Predictions of a model fitted to DFT for known or invented materials (not first-principles results)

Formula	Theory	Remark	Result
BiGaO3/NaSbO3 grown on NdScO3(001)	an ML model of a dielectric-dependent hybrid with spin–orbit coupling	this method failed a lab check	band offset VBM(BiGaO3) − VBM(NaSbO3) 1.39 eV
BiAl0.5Sc0.5O3/K0.5Na0.5NbO3 grown on Ba0.5Pb0.5TiO3(001)	an ML model of a dielectric-dependent hybrid with spin–orbit coupling	this method failed a lab check	band offset VBM(BiAl0.5Sc0.5O3) − VBM(K0.5Na0.5NbO3) 0.52 eV
β-Al0.75In0.25GaO3/β-Al1.5Ga0.5O3 grown on β-Al0.5In0.5GaO3(001)	an ML model of a dielectric-dependent hybrid with spin–orbit coupling	this method failed a lab check	band offset VBM(β-Al0.75In0.25GaO3) − VBM(β-Al1.5Ga0.5O3) 0.26 eV
KNb0.75Sb0.25O3/BaTiO3 grown on LaGaO3(001)	an ML model of a dielectric-dependent hybrid with spin–orbit coupling	this method failed a lab check	band offset VBM(KNb0.75Sb0.25O3) − VBM(BaTiO3) -0.64 eV
BaHf0.5Ti0.5O3/CaSnO3 on Ba0.5Pb0.5TiO3(001)	an ML model of a dielectric-dependent hybrid with spin–orbit coupling	this method failed a lab check	band offset VBM(BaHf0.5Ti0.5O3) − VBM(CaSnO3) 0.67 eV
YLuO3/LaScO3 on SrTiO3(001)	an ML model of a dielectric-dependent hybrid with spin–orbit coupling	this method failed a lab check	band offset VBM(YLuO3) − VBM(LaScO3) 0.40 eV
β-Al0.5In0.5GaO3/β-Al0.25In0.5Ga1.25O3 on β-Ga2O3(010)	an ML model of a dielectric-dependent hybrid with spin–orbit coupling	this method failed a lab check	band offset VBM(β-Al0.5In0.5GaO3) − VBM(β-Al0.25In0.5Ga1.25O3) 0.07 eV
β-Al1.5In0.5O3/β-Al1.25Ga0.75O3 grown on β-Ga2O3(001)	an ML model of a dielectric-dependent hybrid with spin–orbit coupling	this method failed a lab check	band offset VBM(β-Al1.5In0.5O3) − VBM(β-Al1.25Ga0.75O3) -0.06 eV
BaSnO3/BaSn0.5Ge0.5O3 grown on KNbO3(001)	an ML model of a dielectric-dependent hybrid with spin–orbit coupling	this method failed a lab check	band offset VBM(BaSnO3) − VBM(BaSn0.5Ge0.5O3) -0.48 eV
β-AlIn0.5Ga0.5O3/β-Al0.5Ga1.5O3 grown on β-Al1.25In0.5Ga0.25O3(001)	an ML model of a dielectric-dependent hybrid with spin–orbit coupling	this method failed a lab check	band offset VBM(β-AlIn0.5Ga0.5O3) − VBM(β-Al0.5Ga1.5O3) -0.05 eV
NaTaO3/Ba0.5Sr0.5TiO3 grown on La0.5Y0.5Al0.25Sc0.75O3(001)	an ML model of a dielectric-dependent hybrid with spin–orbit coupling	this method failed a lab check	band offset VBM(NaTaO3) − VBM(Ba0.5Sr0.5TiO3) -0.50 eV
SrHfO3/Ba0.5Sr0.5Zr0.25Hf0.75O3 grown on BaHf0.75Ti0.25O3(001)	an ML model of a dielectric-dependent hybrid with spin–orbit coupling	this method failed a lab check	band offset VBM(SrHfO3) − VBM(Ba0.5Sr0.5Zr0.25Hf0.75O3) -0.01 eV